According to ML-r²SCAN, the (100) surface of Ca2CuAl4 in Cmcm has a vacuum work function of 3.6 eV.
At the ML-r²SCAN level, a MnRhGe(11-24) slab in P6<sub>3</sub>/mmc shows a vacuum work function of 4.4 eV.
At the ML-r²SCAN level, a BaPtGa<sub>3</sub>Ge(114) slab in I4/mmm shows a vacuum work function of 3.6 eV.
At the ML-r²SCAN level, a TlTaSe<sub>2</sub>(100) slab in C2 shows a vacuum work function of 3.3 eV.
At the ML-r²SCAN level, a Ca<sub>3</sub>La<sub>42</sub>Sc<sub>2</sub>Si(111) slab in P4/mmm shows a vacuum work function of 3.0 eV.
According to ML-r²SCAN, an YSbSe(101) slab in Cmcm has a vacuum work function of 4.3 eV.
At the ML-r²SCAN level, a Nb<sub>2</sub>FeGa<sub>3</sub>(10-11) slab in P6<sub>3</sub>/mmc shows a vacuum work function of 4.3 eV.
According to ML-r²SCAN, the (331) surface of ScNbRu2 in Fm-3m has a vacuum work function of 3.9 eV.
According to ML-r²SCAN, a NaCs<sub>2</sub>O(001) slab in Cmme has a vacuum work function of 2.0 eV.
According to ML-r²SCAN, a TiNb<sub>5</sub>C<sub>4</sub>(100) slab in Pna2<sub>1</sub> has a vacuum work function of 4.1 eV.
According to ML-r²SCAN, a Sc<sub>5</sub>Ni<sub>4</sub>Ru(221) slab in P4/mmm has a vacuum work function of 3.5 eV.
According to ML-r²SCAN, a Ba<sub>10</sub>In<sub>2</sub>SnPt<sub>2</sub>(010) slab in Pmmm has a vacuum work function of 2.3 eV.